Surrogate-model predictions

ML-r²SCAN+rVV10 run on tetragonal ZnGeP2(110) with a NaTl-type LiGa(110) overlayer (remark: this method failed a lab check: work of separation) finished: work of separation W_sep = 1.4 J/m²
ML-r²SCAN+rVV10 run on Ta(110)/V-terminated V2AlC(0001) (211 MAX type) interface (remark: this method has passed no lab check, and failed one on pairs that react) finished: work of separation W_sep = 5.2 J/m²
ML-r²SCAN+rVV10 run on R-3m KErTe2(10-11) on F-43m VFeSb(110) finished: work of separation W_sep = 0.9 J/m²
ML-r²SCAN+rVV10 run on half-Heusler VFeSb(110) with a rhombohedral NaLuS2(10-14) overlayer finished: work of separation W_sep = 0.9 J/m²
ML-r²SCAN+rVV10 run on fcc Ag(110) with a hexagonal YB2(10-11) overlayer finished: work of separation W_sep = 2 J/m²
ML-r²SCAN+rVV10 run on palmierite-type Sr3V2O8(0001) with a hexagonal WS2(0001) overlayer finished: work of separation W_sep = 0.4 J/m²
ML-r²SCAN+rVV10 run on Mg(0001) on TaSi2(0001) (C40 structure) (remark: this method has passed no lab check, and failed one on pairs that react) finished: work of separation W_sep = 2.2 J/m²
ML-r²SCAN+rVV10 run on tetragonal Mo5Si3(100) with an orthorhombic TiSi(210) overlayer finished: work of separation W_sep = 3.9 J/m²